Estimates, from a fitted model

Nominal ML-estimated band-gap energy of Ag₂Cu₃Ti₄SrS₁₃: 0.57 eV

Assume the ML-estimated thermal conductivity of SnInTe₃ is 1.71 W m⁻¹ K⁻¹.